Surrogate-model predictions

| compound | space group | case | theory | result |
|---|---|---|---|---|
| baddeleyite-type HfO2 | - | Mn–F complex (Mn_i–F_i) | estimated HSE06 hybrid DFT | Eb (positive means attraction) for Fermi energy at mid-gap 0.79 eV |
| wurtzite AlN | P63mc | Mn on Al's site next to Sn on Al's site | ML-HSE06 hybrid DFT | Eb (positive means attraction) for Mn_Al[2+] + Sn_Al[1+] → (Mn_Al–Sn_Al)[3+] -1.05 eV |
| hexagonal La2O3 | P-3m1, #164 | C–Se complex (C_i–Se_O) | estimated HSE06 hybrid DFT | Eb (positive means attraction) for Se_O[2+] + C_i[4+] → (Se_O–C_i)[6+] -0.74 eV |
| wurtzite ZnO | P63mc, #186 | Ni–Sn complex (Ni_i–Sn_Zn) | surrogate HSE06 hybrid DFT | Eb (positive means attraction) for neutral defects 0.54 eV |
| rock-salt MgO | - | Na–Ge complex (Na_Mg–Ge_Mg) | surrogate HSE06 hybrid DFT | Eb (positive means attraction) for Ge_Mg[2+] + Na_Mg[1−] → (Ge_Mg–Na_Mg)[1+] 0.97 eV |
| 2H-MoS2 | P63/mmc | Ge on Mo's site next to interstitial Ni | estimated HSE06 hybrid DFT | Eb (positive means attraction) for Ge_Mo[1−] + Ni_i[1+] → (Ge_Mo–Ni_i)[0] 0.88 eV |
| HfZrO4 | Pc | Sr on Hf's site next to a vacancy of Zr, an ordered alloy | surrogate HSE06 hybrid DFT | Eb (positive means attraction) for Sr_Hf[2−] + V_Zr[4−] → (Sr_Hf–V_Zr)[6−] -0.68 eV |
| zinc-blende SiC | - | Na–S complex (Na_i–S_C) | ML-predicted HSE06 hybrid DFT | Eb (positive means attraction) for S_C[2+] + Na_i[1+] + 2 e⁻ → (S_C–Na_i)[1+] -0.4 eV |
| h-BN | P63/mmc | Si on B's site next to interstitial Be | ML-estimated HSE06 hybrid DFT | Eb (positive means attraction) for neutral defects 1.44 eV |
| beta-Ga2O3 | C2/m | C on O's site next to interstitial O | ML-HSE06 hybrid DFT | Eb (positive means attraction) for C_O[0] + O_i[2−] → (C_O–O_i)[2−] 1.03 eV |
| cubic Y2O3 | Ia-3 | Te on O's site next to a vacancy of Y | ML-predicted HSE06 hybrid DFT | Eb (positive means attraction) for Te_O[2+] + V_Y[0] → (Te_O–V_Y)[2+] 5.68 eV |
| bixbyite In2O3 | - | La–C complex (La_In–C_O) | ML-HSE06 hybrid DFT | Eb (positive means attraction) for C_O[2+] + La_In[0] → (C_O–La_In)[2+] 0.05 eV |
| monoclinic ZrO2 | - | Sc–B complex (Sc_Zr–B_Zr) | estimated HSE06 hybrid DFT | Eb (positive means attraction) for B_Zr[1+] + Sc_Zr[1−] → (B_Zr–Sc_Zr)[0] 0.97 eV |
| Si2N2O | Cmc21 | Hf on Si's site next to In on Si's site | estimated HSE06 hybrid DFT | Eb (positive means attraction) for Hf_Si[0] + In_Si[1+] → (Hf_Si–In_Si)[1+] 0.35 eV |
| zinc-blende SiGe | F-43m, #216 | Ni–Pt complex (Ni_i–Pt_Ge), atomically ordered alloy | ML-HSE06 hybrid DFT | Eb (positive means attraction) for Pt_Ge[1+] + Ni_i[0] → (Pt_Ge–Ni_i)[1+] 0.5 eV |
| 2H-WSe2 | - | P–F complex (P_Se–F_Se) | estimated HSE06 hybrid DFT | Eb (positive means attraction) for neutral defects 1.29 eV |
| rutile SnO2 | P42/mnm, #136 | Ta–Ca complex (Ta_Sn–Ca_Sn) | ML-predicted HSE06 hybrid DFT | Eb (positive means attraction) for Ca_Sn[1−] + Ta_Sn[1+] → (Ca_Sn–Ta_Sn)[0] 0.99 eV |
| wurtzite GaN | P63mc, #186 | Na–B complex (Na_Ga–B_Ga) | estimated HSE06 hybrid DFT | Eb (positive means attraction) for Fermi energy at mid-gap 0.4 eV |
| anatase TiO2 | I41/amd | Y on Ti's site next to interstitial Co | ML-predicted HSE06 hybrid DFT | Eb (positive means attraction) for Y_Ti[1−] + Co_i[2+] → (Y_Ti–Co_i)[1+] 0.22 eV |
| zinc-blende InP | - | Cr–O complex (Cr_i–O_P) | ML-estimated HSE06 hybrid DFT | Eb (positive means attraction) for neutral defects 0.68 eV |
| α-Al2O3 | - | Cu–Be complex (Cu_i–Be_Al) | ML-predicted HSE06 hybrid DFT | Eb (positive means attraction) for neutral defects 7.64 eV |
| ZrSiO4 | I41/amd, #141 | Sc–C complex (Sc_Zr–C_O) | ML-HSE06 hybrid DFT | Eb (positive means attraction) for C_O[6+] + Sc_Zr[1−] → (C_O–Sc_Zr)[5+] 2.32 eV |
| α-quartz SiO2 | - | Cu–F complex (Cu_i–F_O) | ML-HSE06 hybrid DFT | Eb (positive means attraction) for neutral defects 4.15 eV |
| quartz-type GeO2 | - | Zr–S complex (Zr_Ge–S_O) | surrogate HSE06 hybrid DFT | Eb (positive means attraction) for S_O[2+] + Zr_Ge[0] → (S_O–Zr_Ge)[2+] 0.69 eV |